ML estimates for known or invented materials (not simulated directly)

| crystal | space group | method | estimated band-gap energy [eV] |
|---|---|---|---|
| Y10Zn4In5Ga6 | P4/mbm, tetragonal | ML-DFT-r2SCAN | 0.0 |